Estimates from a network trained on simulations for real and hypothetical materials (not calculations)

ML-DFT (r2SCAN) predicts that crystalline LaN on amorphous ZrO2 (remark: a learned potential made the glass) has an unrelaxed W_sep of 2.5 J m-2.
ML-DFT (r2SCAN) predicts that a crystalline ScW gate on a-ZrO2 (remark: a learned potential made the glass) has an unrelaxed W_sep of 4.6 J m-2.
ML-DFT (r2SCAN) predicts that a largely disordered ScTa gate on a-ZrO2, interfacial oxygen 4.5 nm⁻² (remark: a learned potential made the glass) has an unrelaxed W_sep of 4.5 J m-2.
ML-DFT (r2SCAN) gives crystalline BeTaN2 on amorphous Al2O3 (remark: a learned potential made the glass) an unrelaxed W_sep of 1.8 J m-2.
ML-DFT (r2SCAN) gives a Pt3Ca gate on a-HfSiO4, interfacial oxygen 4.5 nm⁻² (remark: a learned potential made the glass) an unrelaxed W_sep of 1.9 J m-2.
ML-DFT (r2SCAN) predicts that a Rh3Zn gate on a-HfO2 (remark: a learned potential made the glass) has an unrelaxed W_sep of 1.6 J m-2.
ML-DFT (r2SCAN) gives Ni3Sb on amorphous SiO2 (remark: a learned potential made the glass) an unrelaxed W_sep of 0.1 J m-2.
ML-DFT (r2SCAN) gives a MgMo gate on a-HfO2 (remark: a learned potential made the glass) an unrelaxed W_sep of 1.9 J m-2.
ML-DFT (r2SCAN) predicts that a Tl3Ir gate on a-ZrO2 (remark: a learned potential made the glass) has an unrelaxed W_sep of 0.3 J m-2.
ML-DFT (r2SCAN) gives a Sc3Cd gate on a-Al2O3 (remark: a learned potential made the glass) an unrelaxed W_sep of 3.7 J m-2.
ML-DFT (r2SCAN) predicts that an Y gate on a-HfSiO4 (remark: a learned potential made the glass) has an unrelaxed W_sep of 3.4 J m-2.
ML-DFT (r2SCAN) predicts that AuMg on amorphous Al2O3 (remark: a learned potential made the glass) has an unrelaxed W_sep of 1.6 J m-2.
ML-DFT (r2SCAN) gives a crystalline AlWN2 gate on a-HfSiO4, interfacial oxygen 2 nm⁻² (remark: a learned potential made the glass) an unrelaxed W_sep of 2.4 J m-2.
ML-DFT (r2SCAN) predicts that a crystalline NbZr gate on a-ZrO2 (remark: a learned potential made the glass) has an unrelaxed W_sep of 4.0 J m-2.
ML-DFT (r2SCAN) gives Hf3Ni on amorphous HfO2 with 2 O/nm² between them (remark: a learned potential made the glass) an unrelaxed W_sep of 3.9 J m-2.
ML-DFT (r2SCAN) gives an AlCu gate on a-Al2O3, interfacial oxygen 2 nm⁻² (remark: a learned potential made the glass) an unrelaxed W_sep of 2.2 J m-2.
ML-DFT (r2SCAN) predicts that HfRu on amorphous Al2O3 with 7 O/nm² between them (remark: a learned potential made the glass) has an unrelaxed W_sep of 3.1 J m-2.
ML-DFT (r2SCAN) gives a crystalline AgAlN2 gate on a-HfO2, interfacial oxygen 7 nm⁻² (remark: a learned potential made the glass) an unrelaxed W_sep of 3.5 J m-2.
ML-DFT (r2SCAN) predicts that crystalline VWN2 on amorphous Al2O3 (remark: a learned potential made the glass) has an unrelaxed W_sep of 1.6 J m-2.
ML-DFT (r2SCAN) predicts that ZrTi on amorphous Al2O3 with 2 O/nm² between them (remark: a learned potential made the glass) has an unrelaxed W_sep of 3.5 J m-2.
ML-DFT (r2SCAN) predicts that a largely disordered VZr gate on a-HfSiO4 (remark: a learned potential made the glass) has an unrelaxed W_sep of 3.2 J m-2.
ML-DFT (r2SCAN) gives crystalline Cd3AlN4 on amorphous Al2O3 (remark: a learned potential made the glass) an unrelaxed W_sep of 1.7 J m-2.
ML-DFT (r2SCAN) predicts that MoAg on amorphous HfO2 with 4.5 O/nm² between them (remark: a learned potential made the glass) has an unrelaxed W_sep of 2.4 J m-2.
ML-DFT (r2SCAN) gives crystalline W3Al on amorphous Al2O3 with 4.5 O/nm² between them (remark: a learned potential made the glass) an unrelaxed W_sep of 2.1 J m-2.
ML-DFT (r2SCAN) predicts that a Zr3Fe gate on a-Al2O3, interfacial oxygen 4.5 nm⁻² (remark: a learned potential made the glass) has an unrelaxed W_sep of 2.9 J m-2.
ML-DFT (r2SCAN) predicts that a Sb3Tl gate on a-HfSiO4, interfacial oxygen 7 nm⁻² (remark: a learned potential made the glass) has an unrelaxed W_sep of 1.6 J m-2.
ML-DFT (r2SCAN) gives a Co3Fe gate on a-HfSiO4 (remark: a learned potential made the glass) an unrelaxed W_sep of 1.3 J m-2.
ML-DFT (r2SCAN) predicts that a Ba3Pt gate on a-SiO2 (remark: a learned potential made the glass) has an unrelaxed W_sep of 2.4 J m-2.
ML-DFT (r2SCAN) gives a Nb3Ru gate on a-HfO2, interfacial oxygen 7 nm⁻² (remark: a learned potential made the glass) an unrelaxed W_sep of 3.2 J m-2.
ML-DFT (r2SCAN) gives an Al3W gate on a-HfO2 (remark: a learned potential made the glass) an unrelaxed W_sep of 1.9 J m-2.
ML-DFT (r2SCAN) predicts that a Zn3Co gate on a-ZrO2, interfacial oxygen 7 nm⁻² (remark: a learned potential made the glass) has an unrelaxed W_sep of 3.0 J m-2.
ML-DFT (r2SCAN) predicts that a Mg3Ba gate on a-Al2O3, interfacial oxygen 2 nm⁻² (remark: a learned potential made the glass) has an unrelaxed W_sep of 2.0 J m-2.